Please note that all values here are machine-learned estimates of the indicated method's results, not actual calculations or measurements. Some random noise has been added.

The ML-estimated HSE06 prediction for the binding energy of a pair of adjacent defects in SiGe comprising the Ru_Si substitutional defect and Se occupying one Ge site (remark: all defects neutral) is 2.3 eV.
Note on SiGe, ordered as zinc blende (the real alloy is random) containing one Co atom in place of a host Ge atom and the N interstitial as nearest neighbours: binding energy (separated minus paired, all defects neutral) with ML-estimated HSE06 is 1.6 eV.
Going by ML-estimated r2SCAN, the relaxed work of adhesion for polar orthorhombic hafnia-type ZrO2(100) covered first with 7.8 F atoms per square nanometre and then with Ni(111) (remark: not checked against measurements) should be about 1.5 J/m2.
Q: What is the ML-estimated r2SCAN+rVV10 work of separation (relaxed separated slabs minus the joined interface, per unit area, with the impurity on its preferred side) for an overlayer of Au(111) on TaSi2(11-21) (C40 structure) with N at an areal density of 13.9 nm^-2 at the buried interface (remark: this method has passed no lab check, and failed one on pairs that react)? A: 0.91 J/m².
The entry for rock-salt MgO with vanadium at an interstitial site sitting right next to one Zn atom in an interstitial position records the ML-estimated HSE06 pair binding energy (energy of the isolated neutral defects minus that of the neutral pair) as 3.4 eV.
For a system consisting of litharge-type SnO containing Si at a site normally held by Sn and a single S interstitial as nearest neighbours, the ML-estimated HSE06 binding energy (cost of moving the two defects far apart, all species neutral) is 2.06 eV.
Checked the ML-estimated HSE06 neutral binding energy (referenced to the two isolated neutral defects, positive if pairing is favoured) for a defect pair in CeO2 (Fm-3m) with an extra N atom between lattice sites next to an extra Ag atom between lattice sites and got 2.4 eV.
ML-estimated r2SCAN | the amorphous Ta0.6Si0.4O2.3/Si(001) heterointerface hosting the Ru_i defect (remark: an idealized interface; a learned potential made the glass) | interface segregation energy | about -0.27 eV
Going by ML-estimated r2SCAN, the interfacial segregation energy for Sb at a site normally held by Ge placed at the Ag-on-Ge(111) interface (remark: an idealized interface) should be -1.3 eV.
